Machine-learning estimates, not calculations

SiC (F-43m), Zn migration by the vacancy mechanism, 3C, on Si's site, paired with a vacancy of Si, charge -1
functional: ML-r2SCAN
migration enthalpy: 4.16 eV

ZnO (P63mc), P_i, q = -1, wurtzite
functional: estimated r2SCAN
migration barrier: 1.22 eV